1. P$_{4}$Sr [No. 14]: ML-r²SCAN+rVV10 high-frequency edge of the phonon DOS 490 cm^-1
2. AsCl$_{6}$KPb [No. 149]: ML-r²SCAN+rVV10 estimated minimum vertical gap between the valence and conduction bands 3.61 eV
3. AcLiO$_{12}$P$_{4}$ [No. 15]: ML-r²SCAN high-frequency edge of the phonon DOS 1338 cm^-1
4. GaLa$_{2}$Zn$_{2}$ [No. 65]: ML-r²SCAN magnetic moment per atom 0.002 μB/atom